Machine-learning estimates, not calculations

Crystal & Theory & Remark & Result \\
\hline
YPd3 (110)/NbSi2 (10-10) & ML-estimated r²SCAN+rVV10 & - & work of interfacial separation 3.77 J/m² \\
TiN (100)/ZnWO4 (010) & ML-estimated r²SCAN+rVV10 & this method failed a lab check: work of separation & work of interfacial separation 0.96 J/m² \\
InGaSb2 (100) [zincblende (110)]/Cu2GeSe3 (010) & ML-estimated r²SCAN+rVV10 & - & work of interfacial separation 0.66 J/m² \\
KH (100)/rhombohedral Al2O3 (0001) & ML-estimated r²SCAN+rVV10 & - & work of interfacial separation 1.51 J/m² \\
Sr(111) on Li2O(111) (antifluorite structure) & ML-estimated r²SCAN+rVV10 & this method failed a lab check: a work of adhesion's change between two substrates & work of separation (WoS) 0.27 J/m² \\
Bi (0001)/quartz-structured SiO2 (0001) interface & ML-estimated r²SCAN+rVV10 & this method failed a lab check: a work of adhesion's change between two substrates & work of separation (WoS) 0.22 J/m² \\
I41md NbAs(101) on P63/mmc Tm(0001) & ML-estimated r²SCAN+rVV10 & - & work of interfacial separation 3.78 J/m² \\
Ni2Ge (101)/YGa2 (10-11) & ML-estimated r²SCAN+rVV10 & - & work of interfacial separation 2.64 J/m² \\
ZrTe2 (0001)/AgCd2GaS4 (100) & ML-estimated r²SCAN+rVV10 & this method failed a lab check: work of separation & work of interfacial separation 0.25 J/m² \\
Ag (001)/Ni2B (112) interface & ML-estimated r²SCAN+rVV10 & this method has passed no lab check, and failed one on pairs that react & work of separation (WoS) 2.58 J/m² \\
TiAl (101)/TiSi-ended Ti5Si3 (10−11) interface & ML-estimated r²SCAN+rVV10 & this method has passed no lab check, and failed one on pairs that react & work of separation (WoS) 3.19 J/m² \\
Fe2B (001)/ZrSi2 (010) & ML-estimated r²SCAN+rVV10 & - & work of interfacial separation 5.05 J/m² \\
ZrSi2 (010)/AgAlTe2 (110) & ML-estimated r²SCAN+rVV10 & this method failed a lab check: work of separation & work of interfacial separation 1.58 J/m² \\
PtSe2 (0001)/cubic GaN (100) & ML-estimated r²SCAN+rVV10 & this method failed a lab check: work of separation & work of interfacial separation 1.24 J/m² \\
Pd (110)/CaZrO3 (001) & ML-estimated r²SCAN+rVV10 & this method failed a lab check: work of separation & work of interfacial separation 1.56 J/m² \\
TiSi2 (010) [Fddd]/PrMg (111) & ML-estimated r²SCAN+rVV10 & - & work of interfacial separation 2.61 J/m² \\